Approximate values: calculated results with some random noise added.

For reference, the approximate r²SCAN+rVV10 with HSE06 band edges conduction band step from SbI3 to MoTeS for 1L-MoTeS/1L-SbI3 is -0.35 eV.
Next is 1L-HgI2/1L-Sb2Te2Se, where approximate r²SCAN+rVV10 with HSE06 band edges puts the conduction band step from Sb2Te2Se to HgI2 at 0.41 eV.
What does approximate r²SCAN+rVV10 with HSE06 band edges give for the conduction band step from WSe2 to Bi2Te2S of Bi2Te2S on WSe2? about -1.2 eV.
Note that the approximate r²SCAN+rVV10 with HSE06 band edges conduction band step from WSe2 to MoS2 for 1L-MoS2/1L-WSe2 is about -0.34 eV.
The approximate r²SCAN+rVV10 with HSE06 band edges result for the conduction band step from PbFI to Ca(OH)2 of 1L-Ca(OH)2/1L-PbFI is about 2.91 eV.
Estimated conduction band step from In2Se3-oct to ZrNI for 1L-ZrNI/1L-In2Se3-oct (remark: unreliable, as it has next to no gap) (approximate r²SCAN+rVV10 with HSE06 band edges): 0.78 eV.
Q: What is the approximate r²SCAN+rVV10 with HSE06 band edges conduction band step from Mo0.75W0.25Te2 to WSi2N4 for 1L-WSi2N4/1L-Mo0.75W0.25Te2? A: 0.4 eV.
The predicted conduction band step from WSe2 to LaOBr for 1L-LaOBr/1L-WSe2, using approximate r²SCAN+rVV10 with HSE06 band edges, is about 1.16 eV.
Q: What is the approximate r²SCAN+rVV10 with HSE06 band edges conduction band step from PtSTe to PbBi2Te4 for PbBi2Te4 on PtSTe (remark: unreliable, as it has next to no gap)? A: about -1.25 eV.
The approximate r²SCAN+rVV10 with HSE06 band edges number for the conduction band step from Mo0.75W0.25S2 to BiTeI of BiTeI on Mo0.75W0.25S2 is about -1.03 eV.
The predicted conduction band step from SnS2 to GaTe for GaTe on SnS2, using approximate r²SCAN+rVV10 with HSE06 band edges, is 1.27 eV.
The approximate r²SCAN+rVV10 with HSE06 band edges value of the conduction band step from MoTe2 to MgAl2Se4 for 1L-MgAl2Se4/1L-MoTe2 is 0.74 eV.
Here the conduction band step from YOBr to CdCl2 for 1L-CdCl2/1L-YOBr is given by approximate r²SCAN+rVV10 with HSE06 band edges as about -1.25 eV.
Method: approximate r²SCAN+rVV10 with HSE06 band edges; property: conduction band step from HfS3 to ZrNBr; structure: 1L-ZrNBr/1L-HfS3; value: 0.38 eV.
